These calculated values have been blurred a little, so none is exact

Task: estimate the approximate HSE06 result for La on Hf's site next to interstitial Li in m-HfO2.
Answer: E_B (neutral) 5.1 eV

Task: estimate the approximate HSE06 result for Ga on the Hf sublattice directly beside Ti on the Hf sublattice in Hf0.5Zr0.5O2 in hafnia's polar orthorhombic form, with Hf and Zr in alternate (001) planes (remark: the host may rearrange around Ga_Hf–Ti_Hf(+2); the host may rearrange around Ga_Hf(+1); the host may rearrange around Ti_Hf(+2)).
Answer: binding energy (Fermi level at the host's own trapped hole's level) -0.06 eV

Task: estimate the approximate HSE06 result for the Li_Ga substitutional defect and the Sc-on-Ga substitution side by side in wurtzite GaN.
Answer: binding energy when E_F lies at mid-gap 0.48 eV

Q: What does approximate HSE06 give for the B_Al-Ga_Al complex in w-AlN?
A: The binding energy for E_F pinned at mid-gap is 0.43 eV.

Q: What does approximate HSE06 give for an extra Si atom between lattice sites directly beside the Ge_Si substitutional defect in diamond cubic Si in Fd-3m?
A: The binding energy (positive if they attract) (between neutral defects) is 0.09 eV.